These calculated values have been blurred a little, so none is exact.

For the complex formed by the F interstitial and the F interstitial in bixbyite In2O3 (remark: F_i–F_i(0) can rearrange into a lower defect; F_i–F_i can rearrange into a lower defect; F_i can rearrange into a lower defect), the binding energy of the complex (neutral defects, isolated defects minus complex) at the approximate HSE06 level of theory is about 0.36 eV.
As for the complex formed by N at the P position and a missing Ga atom in GaP (remark: N_P–v_Ga can rearrange into a lower defect), the (-2/-3) charge transition level below the CBM with approximate HSE06 comes out at 0.58 eV.
Q: What is the approximate r2SCAN+rVV10 interfacial cleavage energy for Bi(0001) on ThO2(110) (fluorite structure) (remark: this method failed a lab check: a work of adhesion's change between two substrates)? A: 0.55 J/m^2.
For the indium impurity in a cavity of the amorphous Ti0.50Ge0.50 overlayer at its contact with the germanium substrate (site 3, neighbouring 2 Ti and 8 Ge, sample 2), the approximate r2SCAN (Ansatz, on VASP's structure, k points: 4) energy of segregation from the bulk is about 0.2 eV.
Density functional theory with approximate PBE0 puts the binding energy of the complex (B_Al^0 + Hf_Al^0 ⇌ (B_Al-Hf_Al)^0, isolated defects minus complex) for the complex formed by B at the Al position and Hf at the Al position in AlN at 0.2 eV.
Method: approximate r2SCAN; property: (+1/0) charge transition level above the VBM; structure: the complex formed by F at the O position and N at the O position in bixbyite In2O3 (Ia-3); value: about 0.9 eV.
Here the energy on the Si site in the first atomic layer of Si0.5Ge0.5 relative to the main interface site for zinc occupying Ge or Si lattice sites at the interface of Si0.5Ge0.5 on (001)-oriented silicon (1.69×10¹⁴ cm⁻²) (remark: the alloy is an ordered stand-in) is given by approximate r2SCAN as 0.2 eV.
